Estimates from a network trained on simulations

ML-DFT (r2SCAN) predicts that a (150) slab of orthorhombic RhZnGa2 (#63) has a work function φ of 4.3 eV. ML-DFT (r2SCAN) predicts that an YAg/4H-SiC(000-1) Schottky contact has an interface energy of 1.3 J m-2. ML-DFT (r2SCAN) predicts that non-crystalline NbAlLaOx (Nb:Al:La = 45:32:23) (remark: a learned potential made the glass) has a zero-frequency dielectric constant of 18. ML-hybrid DFT (HSE06) predicts that a F substitutional on Se in monoclinic RbBSe3 (#14) (remark: further charges may be stable) has a (+/0) CTL above the VBM of 0.9 eV. ML-r2SCAN+rVV10 predicts that BiOI monolayer in contact with V(110) has an unrelaxed work of separation W_sep of 1.0 J m-2. ML-r2SCAN+rVV10 predicts that P63/mcm Ti5Si3(0001) on C2/m TaSb2(001) (remark: this method failed a lab check) has a work of interfacial separation of 3.5 J m-2. ML-DFT (r2SCAN) predicts that the (110) surface of Ir6CuIn5 (Cmmm) has a surface energy σ of 1.6 J m-2. ML-DFT (r2SCAN) predicts that a (001) slab of tetragonal Ni3Al2Ge2 (#139) has a *CO adsorption energy ΔE from r2SCAN of -0.3 eV. ML-RPBE predicts that a (021) slab of orthorhombic MoGaAl (#63) has an OH adsorption energy (RPBE) of -0.5 eV. ML-r2SCAN+rVV10, averaged at 300 K predicts that monoclinic Gd2Pd3S6O18 (#11) has an average hole effective mass of 4 m_e. ML-DFT (r2SCAN) gives monoclinic Y2Zr3FeRu (#10) a bulk modulus of 77 GPa. ML-r2SCAN+rVV10 gives ZrNCl monolayer in contact with W(110) an unrelaxed work of separation W_sep of 0.4 J m-2. ML-r2SCAN with HSE06 band edges predicts that Co on Cu's site in Cu2TiSe3 (C2/m) (remark: further charges may be stable) has a (0/−) CTL above the VBM of 0.7 eV. an ML model of a dielectric-dependent hybrid + SOC predicts that β-AlxIn1−xGaO3 (x = 0.5)/β-Al0.5In0.25Ga1.25O3, coherently strained to (001)-oriented β-Al0.5Ga1.5O3 (remark: this method failed a lab check) has a conduction band offset (second layer relative to the first layer) of 0.3 eV. ML-r2SCAN+rVV10 with HSE06 band edges gives Fm-3m Co(110) on P-3m1 BaMg2As2(10-11) (remark: this method failed a lab check) an electron injection barrier of 0.3 eV. ML-DFT (r2SCAN) gives a (110) slab of cubic Ti3PtN (#221) a surface energy σ of 2.5 J m-2. ML-DFT (r2SCAN) gives one magnesium and one cobalt atom with their lattice sites swapped in monoclinic Sr3Mg27NbCo6 (#14) (charge: 0) an antisite pair formation energy (nearby sites) of 0.5 eV. ML-r2SCAN with HSE06 band edges predicts that Ge on Si's site in Cu2ZnSiS4 (Pc) (remark: further charges may be stable) has a (0/−) CTL above the VBM of 2.3 eV. ML-r2SCAN+rVV10 predicts that triclinic C18H14N4O6Zn (#2) (remark: without LO-TO splitting) has a maximum zone-center phonon frequency (no LO-TO splitting) of 3475 cm^-1. ML-r2SCAN and r2SCAN+rVV10 predicts that Ag3InGa2Se6 (I-4) has a total (electronic + ionic) dielectric constant of 11. ML-hybrid DFT (HSE06) gives CdSb2Se2S2 (Pnma) a clamped-ion dielectric permittivity ε(∞) of 10. ML-r2SCAN+U+rVV10 gives a (001) slab of tetragonal HgFe2O4 (#141) a VBM depth below vacuum of 5.9 eV. ML-r2SCAN with HSE06 band edges predicts that a C substitutional on O in orthorhombic B2O3 (#36) (optimal growth conditions for forming the defect) (remark: further charges may be stable) has a formation energy (EF = Eg/2) of 2.4 eV. ML-r2SCAN+rVV10 gives the CaGe2O5(010)/CuInS2(110) interface (remark: this method failed a lab check) a work of interfacial separation of 0.9 J m-2.